formula & space group & system & theory & result \\
\hline
Rb2O & Fm-3m & calculated at 300 K & ML-r2SCAN+rVV10 & lattice thermal conductivity without isotope scattering 3.02 W/(m·K) \\
PrSn2O4Cl & P4/mmm & at 300 K & ML-DFT-r2SCAN & lattice thermal conductivity without isotope scattering 5.5 W/(m·K) \\
Sr4In2S5 & R-3m & temperature: 300 & ML-DFT-r2SCAN & isotropic average of the lattice thermal conductivity tensor at 300 K without isotopic disorder (phonon Boltzmann equation, r2SCAN meta-GGA) 1.99 W/(m·K) \\
SrNaAsO4 & P6_1 & calculated at 300 K & ML-DFT-r2SCAN & lattice thermal conductivity without isotope scattering 1.29 W/(m·K) \\
InMgPS & R3m & calculated at 300 K & ML-DFT-r2SCAN & lattice thermal conductivity without isotope scattering 21.3 W/(m·K) \\
La2Sc2As3Se2S2 & P-1 & temperature: 300 & ML-DFT-r2SCAN & isotropic average of the lattice thermal conductivity tensor at 300 K without isotopic disorder (phonon Boltzmann equation, r2SCAN meta-GGA) 3.3 W/(m·K) \\
AgLi5Se3 & C2/c & calculated at 300 K & ML-DFT-r2SCAN & lattice thermal conductivity without isotope scattering 1.16 W/(m·K) \\
PtRu2PdBi2O8 & P-1 & calculated at 300 K & ML-DFT-r2SCAN & lattice thermal conductivity without isotope scattering 7.1 W/(m·K) \\
Zn15HgSi8O40 & P1 & temperature: 300 & ML-DFT-r2SCAN & isotropic average of the lattice thermal conductivity tensor at 300 K without isotopic disorder (phonon Boltzmann equation, r2SCAN meta-GGA) 2.70 W/(m·K) \\
VNbO3F & Cc & calculated at 300 K & ML-r2SCAN+U & lattice thermal conductivity without isotope scattering 8.6 W/(m·K) \\
Cs10Ta2H6O9F8 & Amm2 & at 300 K & ML-r2SCAN+rVV10 & lattice thermal conductivity without isotope scattering 0.55 W/(m·K) \\
Ta2SnMg2O8 & C2/c & - & ML-DFT-r2SCAN & isotropic average of the lattice thermal conductivity tensor at 300 K without isotopic disorder (phonon Boltzmann equation, r2SCAN meta-GGA) 2.03 W/(m·K) \\